Machine-learning estimates, not calculations

According to estimated HSE06, the S_P-N_i complex in zinc-blende InP (space group F-43m) (remark: shallow levels aren't counted) has a CBM-referenced depth of ε(+2/+1) of 1.27 eV.

According to ML-estimated HSE06, a nearest-neighbor pair of P on the O site and Al on the Ti site in rutile TiO2 (remark: shallow levels aren't counted) has a E_C − ε(+4/-2) of 1.15 eV.

According to ML-estimated HSE06, a single Be atom replacing Al and the Be-on-Al substitution side by side in sapphire (Al2O3) (remark: shallow levels aren't counted) has a charge transition level (-1/-2) below the conduction band minimum of 6.06 eV.

At the estimated HSE06 level, the Cl-on-O substitution and the In monovacancy side by side in bixbyite In2O3 (space group Ia-3) (remark: shallow levels aren't counted) shows a 0/-2 thermodynamic level below the CBM of 0.81 eV.

At the surrogate HSE06 level, I on O's site next to Nb on Mg's site in rock-salt MgO (remark: shallow levels aren't counted) shows a +3/+2 transition level relative to the CBM (downward) of 3.39 eV.

According to surrogate HSE06, substitutional Cd on the Be site as a nearest neighbour of the Nb_Be substitutional defect in wurtzite BeO (space group P63mc) (remark: shallow levels aren't counted) has a transition level below conduction band (-3/-5) of 0.04 eV.

According to ML-HSE06, a nearest-neighbor pair of silicon replacing a tin atom and substitutional nitrogen on the oxygen sublattice in rutile SnO2 (space group P42/mnm) (remark: shallow levels aren't counted) has a transition level below conduction band (+2/0) of 1.58 eV.

At the ML-HSE06 level, substitutional S on the Si sublattice next to interstitial Li in diamond cubic Si (space group Fd-3m) (remark: shallow levels aren't counted) shows a E_C − ε(+1/0) of 0.09 eV.